A fitted model's guesses for materials that may not exist (not calculations).

LaRu2/6H-SiC(000-1)
functional: ML-r2SCAN with HSE06 band edges
remark: this method failed a lab check
barrier height ΦBn: 1.27 eV

Na4OI2(001) (I4/mmm)/WS2(0001) (P6_3/mmc) heterojunction
functional: ML-r2SCAN+rVV10 with HSE06 band edges
ΔEv (Na4OI2 relative to WS2): -0.13 eV

cubic Nb11 W5 in Pm-3m, neutral vacancy on the W sublattice, tungsten-rich environment
functional: ML-r2SCAN
formation enthalpy: 2.99 eV

monoclinic Co6 Fe6 Ir3 Li8 Pt4 in C2/m
functional: ML-r2SCAN
bulk modulus K: 127 GPa